Estimated by a model fitted to DFT

Q: What does ML-r2SCAN+rVV10 give for rhombohedral LiNbO3(11-20) on a tetragonal Sr4P2O(101) substrate?
A: The work of separation is 1.19 J/m².

Q: What does ML-r2SCAN+rVV10 give for the W2B(101)/Pb(111) interface (remark: this method has passed no lab check, and failed one on pairs that react)?
A: The work of separation is 2.32 J/m².

Q: What does ML-r2SCAN+rVV10 give for the IrO2(101)/Ta(110) interface (remark: this method has passed no lab check, and failed one on pairs that react)?
A: The work of separation is 5.6 J/m².

Q: What does ML-r2SCAN+rVV10 give for I4/mmm NbGa3(001) on I-42d CuGaSe2(110) (remark: this method failed a lab check: work of separation)?
A: The work of separation is 1.39 J/m².

Q: What does ML-r2SCAN+rVV10 give for Fm-3m ZrB12(111) on Fm-3m HoS(100)?
A: The work of separation is 2.34 J/m².

Q: What does ML-r2SCAN+rVV10 give for Fe2P-type Pd2Si(10-10) on a tetragonal Nb21S8(100) substrate?
A: The work of separation is 3.16 J/m².

Task: estimate the ML-r2SCAN+rVV10 result for cubic Li2Se(110) on a monoclinic As2Se3(010) substrate.
Answer: work of separation 0.39 J/m²

Task: estimate the ML-r2SCAN+rVV10 result for hexagonal Ru(0001) on a hexagonal LiO(10-10) substrate (remark: this method failed a lab check: work of separation).
Answer: work of separation 0.67 J/m²

Q: What does ML-r2SCAN+rVV10 give for orthorhombic Ti3B4(001) on a pyrite-type PdSb2(110) substrate?
A: The work of separation is 3.05 J/m².

Task: estimate the ML-r2SCAN+rVV10 result for I41/amd Sn(110) on P42/mnm TiO2(100) (remark: this method failed a lab check: work of separation).
Answer: work of separation 0.52 J/m²

Q: What does ML-r2SCAN+rVV10 give for tetragonal CuBSe2(101) on a cubic Ge(110) substrate?
A: The work of separation is 1.15 J/m².

Task: estimate the ML-r2SCAN+rVV10 result for β-Ta2N(11-2-1) on a B2 ThTe(111) substrate.
Answer: work of separation 2.33 J/m²